All values below are estimates from a machine-learned model of what the named method would give, not calculations or measurements. Some random noise has been added.

With exchange and correlation described by ML-r2SCAN+rVV10, the relaxed adhesion energy (work per area to split the interface, minimized over which surface keeps the impurity) for an interface holding a sheet density of 1.2e15 C atoms per cm² between RuAl(110) and α-MoB-type WB(112) (remark: this method has passed no lab check, and failed one on pairs that react) is 3.0 J/m2.
Estimated work of separation (relaxed separated slabs minus the joined interface, per unit area, with the impurity on its preferred side) for the Ni(111)/Pt-ended delafossite-type PtCoO2(0001) interface after the addition of C at an areal density of 4.2 nm^-2 (remark: this method has passed no lab check, and failed one on pairs that react) (ML-r2SCAN+rVV10): about 5.12 J/m2.
The ML-r2SCAN+rVV10 functional places the relaxed separation work (lower of the values for leaving the impurity on the film or on the substrate) for the interface between Os(0001) and B-ended NbB2(0001) (aluminium diboride structure) containing C at a coverage of 2/3 ML (remark: this method has passed no lab check, and failed one on pairs that react) at 3.5 J/m².
For a system consisting of the NiAl(110)/WSi-ended W5Si3-type W5Si3(110) junction incorporating an amount of O equivalent to 0.29 ML (remark: this method has passed no lab check, and failed one on pairs that react), the ML-r2SCAN+rVV10 relaxed work of adhesion is 2.0 J/m².
For a film of Ag(111) on B-ended TiB2(0001) (aluminium diboride structure) with 7.2 Cl atoms per square nanometre at the interface (remark: not checked against measurements), the relaxed work of adhesion expected from ML-r2SCAN is 0.10 J/m2.
Result for the Cu3Au(111)/rutile-type IrO2(110) interface after the addition of a sheet density of 4.2e14 S atoms per cm² (remark: this method has passed no lab check, and failed one on pairs that react), ML-r2SCAN+rVV10 level, impurity-modified work of separation: 1.55 J/m².
We consider Cu(001) on TiSi-ended Mn5Si3-type Ti5Si3(10-11) with an amount of C equivalent to 0.89 ML between them (remark: not checked against measurements), for which the ML-r2SCAN relaxed separation work (lower of the values for leaving the impurity on the film or on the substrate) is 1.8 J/m².
With exchange and correlation described by ML-r2SCAN, the relaxed film-substrate work of separation for Al(111) on Hf-ended HfB2(0001) (aluminium diboride structure) with Si at 0.44 monolayer coverage trapped beneath the film (remark: not checked against measurements) is 1.7 J/m².
If ML-r2SCAN+rVV10 is used for the interface between Bi(0001) and anti-anatase-type Mo2N(100) containing H at 2.2 atoms per nm² (remark: this method has passed no lab check, and failed one on pairs that react), the resulting work of separation is about 1.2 J/m2.
With exchange and correlation described by ML-r2SCAN, the work of adhesion (energy per area to part the interface into relaxed surfaces, leaving the impurity where the energy is lower) for the interface between Re(0001) and Hf-ended orthorhombic perovskite-type SrHfO3(010) containing O at an areal density of 10.0 nm^-2 (remark: not checked against measurements) is 0.83 J/m2.
Modelling NiAl(110) on TiB(101) (FeB structure) with F at 0.75 monolayer coverage between them (remark: not checked against measurements) with ML-r2SCAN, one finds that the interfacial work of separation (both surfaces relaxed, impurity retained by the one that binds it more strongly) is 0.1 J/m2.
